compound & symmetry & system & method & remark & result \\
\hline
K2ZnCl4 & Pnma & (211) surface, from the bulk band edges & ML-r²SCAN & - & ionization energy 7.33 eV \\
amorphous SiO2/HfO2 with an oxide layer of 75% Cs and 25% P & - & - & ML-r²SCAN & a learned potential made the glass; this method failed a lab check; the HfO2 is largely crystalline & threshold shift -1.812 V \\
Bi$_{2}$Na$_{2}$Hf$_{2}$CsSb & #156 & - & ML-r²SCAN & - & estimated band gap 0.00 eV \\
amorphous Si60Al32La8 oxide & - & - & ML-r²SCAN & a learned potential made the glass & formation energy -3.04 eV/atom \\
MoZnSi$_{2}$As$_{4}$Cl$_{2}$ & #7 & (010) slab & ML-r²SCAN & - & surface energy 0.18 J/m2 \\
V & #194 & Ge at infinite dilution & ML-r2SCAN+rVV10 & - & heat of solution from its element -1.33 eV \\
whewellite (CaC$_{2}$O$_{4}$·H$_{2}$O) & - & - & ML-r2SCAN+rVV10 & - & energy of formation -1.73 eV/atom \\
PtSn$_{3}$Ba$_{2}$C$_{2}$ & #25 & (311) slab & ML-r2SCAN+rVV10 & - & surface energy 0.77 J/m2 \\
ZnGeN2 & Pna21 & O on N's site & ML-HSE06 & further charges may be stable & transition level above valence band (+1/0) 3.26 eV \\
Y$_{5}$Ge$_{3}$(10$\bar{1}$0)/CdF$_{2}$(111) & - & - & ML-r2SCAN+rVV10 with HSE06 band edges & this method failed a lab check & electron barrier 0.14 eV \\
trigonal Mo$_{2}$HfO$_{8}$ & #163 & Hf-site vanadium, in the growth regime where the defect forms most readily & ML-r2SCAN+rVV10 with HSE06 band edges & further charges may be stable & formation energy with Fermi level in mid gap 0.82 eV \\
In$_{0.3125}$Al$_{0.6875}$P/In$_{0.0625}$Ga$_{0.9375}$As interface (substrate: AlAs$_{0.4375}$Sb$_{0.5625}$(001)) & - & - & ML-HSE06 with spin–orbit coupling & this method failed a lab check & electron barrier from the first layer into the second -0.37 eV \\
body-centered cubic Mo & - & Sc at infinite dilution & ML-r²SCAN & - & heat of solution from its element -0.13 eV \\
K$_{0.5}$Na$_{0.5}$NbO$_{3}$/Sr$_{0.5}$Pb$_{0.5}$HfO$_{3}$ interface (substrate: K$_{0.5}$Na$_{0.5}$Ta$_{0.75}$Nb$_{0.25}$O$_{3}$(001)) & - & - & an ML model of a dielectric-dependent hybrid with spin–orbit coupling & this method failed a lab check & electron barrier from the first layer into the second 1.67 eV \\
LiAlSiO4 & Pc & - & ML-r²SCAN & - & hole mass 6.6 m_e \\
Zr$_{2}$Co$_{5}$B & #140 & (101) slab & ML-r²SCAN & - & work function 3.77 eV \\